Approximate values: calculated results with some random noise added.

Estimated Schottky barrier height for holes for a ScGa/O-terminated diamond(001) stack (remark: this method failed its lab check) (approximate r2SCAN with HSE06 band edges): about 2.47 eV.
Estimated Schottky barrier height for holes for PtBi on ZnO(10-10) (remark: this method failed its lab check) (approximate r2SCAN with HSE06 band edges): 2.3 eV.
Approximate r2SCAN with HSE06 band edges | a V2AlC/ZnO(000-1) stack (remark: this method failed its lab check) | Schottky barrier height for holes | about 2.16 eV
In the case of a W/GaN(0001) stack (remark: this method failed its lab check), the Schottky barrier height for holes from approximate r2SCAN with HSE06 band edges is about 3.07 eV.
With approximate r2SCAN+rVV10 with HSE06 band edges, the Schottky barrier height for holes for Fm-3m Cu(110) on F-43m InP(110) (remark: this method failed a lab check: a barrier's change between two metals on one substrate) is about 0.6 eV.
The value we adopt for the approximate r2SCAN with HSE06 band edges Schottky barrier height for holes of a Nb2AlC/Si(001) stack (remark: this method failed its lab check) is 0.73 eV.
